A fitted model's guesses for known or invented materials (not simulated directly)

[ML-HSE06 hybrid DFT] CoBe(SeO4)2 (P-4): predicted lowest direct bandgap = 4.88 eV
[ML-HSE06 hybrid DFT] Sr4V6F19 (F222): predicted lowest direct bandgap = 2.12 eV
[ML-HSE06 hybrid DFT] CaNiB4H16 (I-42d): predicted lowest direct bandgap = 4.82 eV
[ML-r2SCAN meta-GGA] BeGa2C2 (I-4): predicted lowest direct bandgap = 1.74 eV